Machine-learning estimates, not calculations

| Compound | Functional | Remark | Interfacial work of separation [J/m2] |
|---|---|---|---|
| P21/c As2S3(010) on I-42d CdSnP2(110) | ML-estimated r²SCAN+rVV10 | - | 0.35 |
| hexagonal perovskite Ba5Nb4O15(0001) covered by trigonal HfTe2(0001) | ML-estimated r²SCAN+rVV10 | this method failed a lab check: work of separation | 0.36 |
| fcc Ag(110) covered by bcc Cs(110) | ML-estimated r²SCAN+rVV10 | - | 0.8 |
| cubic SrS(100) covered by tetragonal CdGeAs2(110) | ML-estimated r²SCAN+rVV10 | - | 0.46 |
| tetragonal Nb21S8(100) covered by tetragonal Ta2Se(001) | ML-estimated r²SCAN+rVV10 | - | 1.59 |
| Fm-3m Co2FeSi(111) on Pm-3m LiTl(110) | ML-estimated r²SCAN+rVV10 | - | 2.43 |
| cubic antiperovskite Ca3PN(110) covered by tetragonal TiAl(001) | ML-estimated r²SCAN+rVV10 | this method failed a lab check: work of separation | 0.93 |
| cubic KBr(100) covered by tetragonal TaTe4(100) | ML-estimated r²SCAN+rVV10 | this method failed a lab check: work of separation | 0.2 |